Approximate values: calculated results with some random noise added.

Approximate r2SCAN puts the solute–vacancy binding energy Eb (Eb > 0 for attraction) for diffusion of aluminum-site gold via aluminum vacancies in Al at 0.2 eV.
The conduction band offset of LaYO3 with respect to Ba0.5Sr0.5HfO3 for Ba0.5Sr0.5HfO3/LaYO3 on Ba0.5Sr0.5HfO3(001) (remark: this method failed a lab check: barrier for electrons), according to approximate dielectric-dependent hybrid+SOC, is about 1.2 eV.
Note that the approximate r2SCAN solute–vacancy binding energy Eb (Eb > 0 for attraction) for diffusion of ruthenium-site zirconium via ruthenium vacancies in Ru is about 0.48 eV.
[approximate r2SCAN] The maximum saddle-point energy of jumps in which the solute moves for diffusion of germanium-site selenium via germanium vacancies in Ge (2- charge state) is about 0.5 eV.
At the approximate HSE06+SOC level, the electron Schottky barrier shift ΔφBn for In for Ge in the film (site 1, with 5 Ti and 1 Ge as neighbours) at a contact of amorphous Ti0.50(Si,Ge)0.50 on Si0.5Ge0.5, sample 13 is about 0.07 eV.
Our approximate r2SCAN estimate of the dopant energy at the interface relative to that in bulk Si0.25Ge0.75 for Br as an interstitial at the interface of Ge on Si0.25Ge0.75(001) (1.59×10¹⁴ per cm²) (remark: the alloy is an ordered stand-in) is about -0.08 eV.
Result for F on O's site next to N on O's site in rutile GeO2 (P42/mnm), approximate HSE06 level, binding energy for (F_O-N_O)⁺ from F_O⁺ + N_O⁰ (> 0 is attractive): about -0.02 eV.
In the approximate r2SCAN description of migration of the calcium interstitial in β-Ga2O3 (2+ charge state), the diffusion barrier in the (2 0 -1) plane (upper limit) is about 1.2 eV.
For the dopant energy at the interface relative to that in bulk In0.5Al0.5P for Fe substituting for Al, Ga or In at the In0.5Al0.5P/In0.5Ga0.5P(001) interface (1.55×10¹⁴ atoms/cm²), the approximate HSE06 value is about 0.0 eV.
What does approximate r2SCAN+rVV10 give for the work of separation (WoS) of I4/mmm ZrAl3 (001) on an I4/mcm KN3 (112) substrate (remark: this method failed a lab check: work of separation)? 0.74 J m-2.
This section concerns the TiTe2–PdSe2 monolayer interface (remark: this method failed a lab check: a barrier's change between two contacts, against spectra), whose electron barrier height in approximate r2SCAN+rVV10 with HSE06 band edges is about 1.4 eV.
For migration of the nitrogen interstitial in gallium arsenide (GaAs) (1- charge state), the migration barrier in all three dimensions at the approximate HSE06 level of theory is about 1.7 eV.
At the approximate r2SCAN with HSE06 band edges level, the hole barrier height for YAu on top of ZnO (000-1) (remark: this method failed its lab check) is 1.9 eV.
Estimated metastable (3+/2+) thermodynamic transition level below the conduction band edge for a sulfur dopant on an oxygen site paired with a carbon dopant on an oxygen site (SO–CO) in β-Ga2O3 (C2/m) (approximate HSE06): about 2.68 eV.
